Neural-network predictions for real and hypothetical materials.

| compound | space group | functional | estimated energy gap including spin-orbit interaction [eV] |
|---|---|---|---|
| Na10Li10Se3Br4Cl4O3 | P1, No. 1 | ML-hybrid DFT (HSE06) | 4.09 |
| Ca3Zn8As8C8S8F14 | P-1, No. 2 | ML-r2SCAN+rVV10 | 2.26 |
| ThPa7Se8S8Br16 | P42cm, No. 101 | ML-hybrid DFT (HSE06) | 1.72 |
| LiCuIn2Sb2S2 | C2, No. 5 | ML-GW (G0W0 from HSE06) | 0.93 |
| BaIn3Bi2 | C2/m, No. 12 | ML-r2SCAN+rVV10 | 0.00 |
| Sr4Sb2O | I-42d, No. 122 | ML-r2SCAN+rVV10 | 1.29 |
| LaCeTeI2Br4 | F-43m | ML-r2SCAN+rVV10 | 0.94 |
| Bi2NiSiO6 | R3, No. 146 | ML-r2SCAN+U | 2.80 |
| NaMn3Ge2Te6 | R-3m, No. 166 | ML-DFT (r2SCAN) | 0.00 |
| Hf2NiCu | I4/mmm, No. 139 | ML-DFT (r2SCAN) | 0.00 |
| ThAs12H12 | Cc, No. 9 | ML-DFT (r2SCAN) | 1.58 |
| VPt2Ir2 | C2/m, No. 12 | ML-DFT (r2SCAN) | 0.00 |
| CrIrGa | Pnma, No. 62 | ML-DFT (r2SCAN) | 0.00 |
| Pu10Al3Ga3Br24 | P21/m, No. 11 | ML-r2SCAN+rVV10 | 0.07 |
| barium tellurite (BaTeO3) | P21/m, No. 11 | ML-GW (G0W0 from r2SCAN) | 4.67 |
| CuHfSbSe3 | P212121, No. 19 | ML-hybrid DFT (HSE06) | 1.08 |
| Ca12AuMg6 | Im-3, No. 204 | ML-DFT (r2SCAN) | 0.00 |
| Sr2Rh2Sn | Fdd2 | ML-DFT (r2SCAN) | 0.01 |
| Ca2NiPdSn4 | Amm2 | ML-DFT (r2SCAN) | 0.00 |
| FrTaTeO6 | P312, No. 149 | ML-hybrid DFT (HSE06) | 3.76 |
| C15O11Br2N3Ge | C2/c, No. 15 | ML-hybrid DFT (HSE06) | 1.22 |
| Np2Cu2SnPb3S10 | P3m1, No. 156 | ML-r2SCAN+rVV10 | 0.51 |
| Na2PdBr2Cl4 | I4/mmm | ML-r2SCAN+rVV10 | 0.80 |
| Cs2PuI4F2 | C2/m | ML-r2SCAN+rVV10 | 0.59 |